Surrogate-model predictions for materials that may not exist:

Calculations on NbNaRb2F8 [#15] with ML-HSE yield a high-frequency dielectric constant of 2.07.
With ML-r2SCAN and r2SCAN+rVV10, we obtain for CaN2Br2 [#12] a high-frequency dielectric constant of 2.54.